* Ga2MoO6 (Cmc21), (130) surface, from the bulk band edges: ML-r2SCAN meta-GGA ionisation energy 8.16 eV
* Nb4NiAs (#124): ML-r2SCAN meta-GGA estimated Eg 0.00 eV
* amorphous As71Sn18Hf11 oxide: ML-r2SCAN+rVV10 (remark: a learned potential made the glass) density 4.92 g/cm3
* LiSrB9O15 (#161): ML-r2SCAN meta-GGA CBM effective mass 0.65 m₀